Surrogate-model predictions

crystal & functional & remark & work of separation [J/m^2] \\
\hline
Fm-3m Cu(100) on Amm2 BaTiO3(100) & estimated r²SCAN+rVV10 & this method failed a lab check: work of separation & 1.45 \\
PbSe(110)/BiAlO3(11-20) junction & estimated r²SCAN+rVV10 & - & 0.73 \\
HfSi(001)/ZrS(001) junction & estimated r²SCAN+rVV10 & - & 1.45 \\
InTe(110)/1T'-MoTe2(001) junction & estimated r²SCAN+rVV10 & - & 0.38 \\
Ca2SiO4(100)/ScAlN2(110) [wurtzite (10-10)] junction & estimated r²SCAN+rVV10 & - & 2.1 \\
BaCu2O2(001)/cubic SrZrO3(100) junction & estimated r²SCAN+rVV10 & - & 2.36 \\
CoSi2(111)/TmIn3(111) junction & estimated r²SCAN+rVV10 & - & 2.28 \\
TaB2(10-12)/IrO2(110) junction & estimated r²SCAN+rVV10 & - & 4.34 \\
Ir(111)/YB12(111) junction & estimated r²SCAN+rVV10 & - & 5.79 \\
C2 Ni5Ge3(100) on P63/mmc Hf2S(10-12) & estimated r²SCAN+rVV10 & - & 4.01 \\
Ti3Al(0001)/OsP2(010) junction & estimated r²SCAN+rVV10 & this method failed a lab check: work of separation & 4.8 \\
C2/m Nb6C5(11-1) on Fm-3m NbN(100) & estimated r²SCAN+rVV10 & - & 3.16 \\